According to ML-r2SCAN+rVV10 with HSE06 band edges, Pt(111) on NaTaO3(120) (orthorhombic perovskite structure) has an electron barrier of 1.1 eV. According to ML-r2SCAN+rVV10 with HSE06 band edges, the interface between Ag(111) and AlN(11−20) (wurtzite type) has an electron barrier of 3.0 eV. According to ML-r2SCAN+rVV10 with HSE06 band edges, the interface between Pd(111) and GeO2(101) (rutile structure) has an electron barrier of 1.0 eV. According to ML-r2SCAN+rVV10 with HSE06 band edges, the interface between Cu3Au(111) and Y2Si2O7(110) (thortveitite type) has an electron barrier of 2.7 eV. According to ML-r2SCAN+rVV10 with HSE06 band edges, the interface between Pd(001) and GeO2(0001) (quartz structure) has an electron barrier of 0.6 eV. According to ML-r2SCAN+rVV10 with HSE06 band edges, the interface between Bi(0001) and Hf-terminated SrHfO3(010) (orthorhombic perovskite type) has an electron barrier of 3.1 eV. At the ML-r2SCAN+rVV10 with HSE06 band edges level, the interface between V(110) and MgTiO3(10−14) (ilmenite type) shows an electron barrier of 0.8 eV. At the ML-r2SCAN+rVV10 with HSE06 band edges level, the interface between Pd(111) and Ta3N5(011) (pseudobrookite type) shows an electron barrier of 0.5 eV. According to ML-r2SCAN+rVV10 with HSE06 band edges, the interface between Sn(100) and NaTaO3(001) (orthorhombic perovskite type) has an electron barrier of 0.1 eV. At the ML-r2SCAN+rVV10 with HSE06 band edges level, the interface between TiN(001) and NaTaO3(010) (orthorhombic perovskite type) shows an electron barrier of -0.1 eV. According to ML-r2SCAN+rVV10 with HSE06 band edges, the interface between Sc(0001) and Nb2O5(100) (B-type pentoxide type) has an electron barrier of 0.4 eV. At the ML-r2SCAN+rVV10 with HSE06 band edges level, Co(0001) on ScPO4(100) (zircon structure) shows an electron barrier of 2.2 eV.